Values estimated by a neural network for possibly hypothetical materials.

When monoclinic cadmium(II) iodate (space group C2/c) (T = 300 K) is calculated with ML-r2SCAN meta-GGA, the median free path (heat carriers) is 11.4 nm.
When trigonal Ac1 H1 S1 (space group P-3) (T = 300 K) is calculated with ML-r2SCAN+rVV10, the median free path (heat carriers) is 55 nm.
When orthorhombic Sn1 Te4 Zr1 (space group Cmc21) (T = 300 K) is calculated with ML-r2SCAN+rVV10, the median free path (heat carriers) is 41 nm.
We ran ML-r2SCAN meta-GGA on CoCr2Se4 (space group C2/m) (at 300 K) and found that its median free path (heat carriers) is 16.2 nm.
When monoclinic Ba1 Ni1 O5 Tb2 (space group P2/c) (T = 300 K) is calculated with ML-r2SCAN+U, the median free path (heat carriers) is 18.8 nm.
We ran ML-r2SCAN+U on Ra2FeUO6 (space group Fm-3m) (at 300 K) and found that its median free path (heat carriers) is 17.0 nm.
We ran ML-r2SCAN meta-GGA on trigonal F6 Hg1 Sn1 (space group P-31c) (T = 300 K) and found that its median free path (heat carriers) is 7.6 nm.
When Sr3Ga2N4 (space group Pnna) (at 300 K) is calculated with ML-r2SCAN meta-GGA, the median free path (heat carriers) is 18.4 nm.
We ran ML-r2SCAN meta-GGA on monoclinic Ba1 S5 Th2 (space group P21/c) (T = 300 K) and found that its median free path (heat carriers) is 48 nm.
We ran ML-r2SCAN+rVV10 on monoclinic Hg3 S2 Se1 (space group Cc) (T = 300 K) and found that its median free path (heat carriers) is 3.02 nm.
When rhombohedral Bi1 Co1 Ga6 O18 Sr6 (space group R-3) (T = 300 K) is calculated with ML-r2SCAN meta-GGA, the median free path (heat carriers) is 12.0 nm.
We ran ML-r2SCAN+U on trigonal C4 Ca1 Ni4 O14 Se1 (space group P-31m) (T = 300 K) and found that its median free path (heat carriers) is 12.5 nm.
We ran ML-r2SCAN meta-GGA on hexagonal O22 Pr6 Sn3 Zr3 (space group P63/mmc) (T = 300 K) and found that its median free path (heat carriers) is 27.1 nm.
When orthorhombic calcium dioxide (space group Pna21) (T = 300 K) is calculated with ML-r2SCAN meta-GGA, the median free path (heat carriers) is 15.6 nm.
We ran ML-r2SCAN+rVV10 on monoclinic As1 Sr1 Te1 (space group Pm) (T = 300 K) and found that its median free path (heat carriers) is 17.7 nm.
We ran ML-r2SCAN meta-GGA on SrAgCuSiTe4 (space group P31) (at 300 K) and found that its median free path (heat carriers) is 17.5 nm.
When Li2Tl3Ag3Se4 (space group P4/nbm) (at 300 K) is calculated with ML-r2SCAN meta-GGA, the median free path (heat carriers) is 3.22 nm.
We ran ML-r2SCAN meta-GGA on orthorhombic Lu5 O12 Y3 (space group I212121) (T = 300 K) and found that its median free path (heat carriers) is 158 nm.
We ran ML-r2SCAN meta-GGA on monoclinic Be2 S5 Zn3 (space group Cm) (T = 300 K) and found that its median free path (heat carriers) is 238 nm.
When orthorhombic Ca1 O3 (space group Aea2) (T = 300 K) is calculated with ML-r2SCAN meta-GGA, the median free path (heat carriers) is 7.0 nm.
When orthorhombic Be1 P1 Sb1 Sr2 (space group Cmc21) (T = 300 K) is calculated with ML-r2SCAN+rVV10, the median free path (heat carriers) is 26.4 nm.
When tetragonal Nb1 O6 Tb1 Zn2 (space group I4/m) (T = 300 K) is calculated with ML-r2SCAN meta-GGA, the median free path (heat carriers) is 15.6 nm.
When orthorhombic Ag1 Ba1 Sc1 Se3 (space group Cmcm) (T = 300 K) is calculated with ML-r2SCAN+rVV10, the median free path (heat carriers) is 15.9 nm.
We ran ML-r2SCAN+U on LaCr3(FeO3)4 (space group Aem2) (at 300 K) and found that its median free path (heat carriers) is 80 nm.
When tetragonal Al1 Cu2 In1 Se4 (space group I-4) (T = 300 K) is calculated with ML-r2SCAN meta-GGA, the median free path (heat carriers) is 179 nm.
We ran ML-r2SCAN+rVV10 on MnSb2O4 (space group C2/m) (at 300 K) and found that its median free path (heat carriers) is 18.2 nm.
We ran ML-r2SCAN meta-GGA on PO2 (space group C2/m) (at 300 K) and found that its median free path (heat carriers) is 7.9 nm.
When orthorhombic Ca1 O6 Pd1 Pt2 (space group Cmmm) (T = 300 K) is calculated with ML-r2SCAN meta-GGA, the median free path (heat carriers) is 185 nm.
We ran ML-r2SCAN+rVV10 on tetragonal As1 Sr1 (space group P41212) (T = 300 K) and found that its median free path (heat carriers) is 25.6 nm.
When MgTaF7 (space group P3m1) (at 300 K) is calculated with ML-r2SCAN meta-GGA, the median free path (heat carriers) is 7.6 nm.
When tetragonal C2 Eu2 Mg1 O7 (space group P-421m) (T = 300 K) is calculated with ML-r2SCAN meta-GGA, the median free path (heat carriers) is 20.2 nm.
We ran ML-r2SCAN meta-GGA on tetragonal Ba1 Ca2 F6 (space group I4/mmm) (T = 300 K) and found that its median free path (heat carriers) is 13.8 nm.